A fitted model's guesses for possibly hypothetical materials (not first-principles results)

We ran ML-HSE06 on Li2TeAs4O12 in Pnna and found that its estimated direct band gap is 4.2 eV.

When Sr2BiCoO5 (strontium bismuth cobalt oxide) in Ima2 is calculated with ML-r²SCAN+U, the estimated direct band gap is 1.4 eV.

When Y3BiSe6 (yttrium bismuth selenide) in Cmcm is calculated with ML-r²SCANh, the estimated direct band gap is 2.4 eV.

We ran ML-HSE06 on NpGe2Cl8 in C2/m and found that its estimated direct band gap is 2.6 eV.

When ScNbO4 (scandium niobium oxide) in I-4m2 is calculated with ML-r2SCAN, the estimated direct band gap is 3.1 eV.

We ran ML-HSE06 on C14H13N3 in P-1 and found that its estimated direct band gap is 3.4 eV.

We ran ML-r2SCAN on YNiIO6 in P312 and found that its estimated direct band gap is 2.3 eV.

When CaHf3MgZnN6 in P1 is calculated with ML-r2SCAN, the estimated direct band gap is 1.9 eV.